Approximate values: calculated results with some random noise added.

Approximate r²SCAN+rVV10 with HSE06 band edges puts the CBO (Mg(OH)2 − CdBr2) for the 2D heterostructure Mg(OH)2/CdBr2 at about 2.24 eV.
This section concerns the complex formed by nitrogen replacing selenium and a vacant tungsten site in 2H-WSe2 (No. 194), whose triple acceptor level (-2/-3) above E_v in approximate HSE06 is 0.93 eV.
The predicted segregation energy at the most favorable site for the Se impurity in Rh at T = 900 K, using approximate r2SCAN, is -1.6 eV.
For the complex formed by beryllium on a lattice site and sulfur on a lattice site in C (No. 227), we find the approximate r2SCAN E(d = 2.52 Å) − E(nearest pair) for q = 0 (lowest found) to be about 1.7 eV.
The short answer is that the approximate HSE06+SOC VBO (InP − In0.625Al0.375As0.75P0.25) for an InP/In0.625Al0.375As0.75P0.25 heterostructure (substrate: InP(001)) is about -0.2 eV.
Our approximate HSE06 estimate of the metastable acceptor level (0/-1) above E_v for the complex formed by sulfur replacing oxygen and an interstitial copper atom in monoclinic HfO2 (remark: a level of S_O–Cu_i may be missing) is 4.66 eV.
System: a GaAs/Zn0.25Mg0.75S heterostructure (substrate: GaAs(110)) (remark: this method failed a lab check: barrier for electrons); functional: approximate HSE06+SOC; CBO (Zn0.25Mg0.75S − GaAs): 0.22 eV.
Going by approximate dielectric-dependent hybrid+SOC, the CBO (Ba0.5Ca0.5Hf0.75Ti0.25O3 − PbZr0.25Ti0.75O3) for PbZr0.25Ti0.75O3/Ba0.5Ca0.5Hf0.75Ti0.25O3 on PbZr0.25Ti0.75O3(001) (remark: this method failed a lab check: barrier for electrons) should be 0.82 eV.
The value we adopt for the approximate r2SCAN triple donor level (+3/+2) above E_v of the complex formed by nitrogen replacing oxygen and strontium replacing lanthanum in hexagonal La2O3 (remark: the host may rearrange around N_O–Sr_La(+2)) is 0.70 eV.
